Estimates, from a fitted model

For each compound: ML-estimated index n; ML-estimated band gap [eV]; ML-estimated average atomic volume [Å³]; ML-estimated static dielectric constant; ML-estimated rigidity [gigapascals]
Be3P2 (beryllium phosphide): 2.9 1.56 12.79 11.1 75
Hf0.52Y0.48O1.9: 2.0 5.01 12.82 28.3 96
FeAs2O4: 2.0 2.26 14.32 8.8 21.8
Tc2Nd2Te7: 3.9 0.09 28.1 22.1 24.3
N2H12NiBr4O2: 1.7 3.41 12.31 5.8 10.0
K3As4H3W3O22: 1.8 3.80 14.02 11.3 25.0
Co2Rb3Br9: 1.9 2.28 31.1 6.9 6.3
RbSrF3: 1.4 10.25 20.1 7.1 21.8
Cd4GeP4: 3.5 1.17 22.5 15.8 30.1
Cs2SrC2O6 [R-3m]: 1.6 6.02 17.41 6.9 14.5
SbBO3: 1.9 4.02 13.48 9.2 23.1
Pb0.591Cd0.277Sr0.132F1.88H0.12: 1.7 4.91 15.45 23.9 20.4
NdTeCl: 2.9 1.68 27.2 16.6 29.9
PC: 2.8 2.00 11.51 9.2 101
Ca3Fe2H12O12: 1.8 2.99 8.66 13.2 31.8
K0.983Na0.017CoGeO4: 1.8 2.64 14.22 7.7 32.4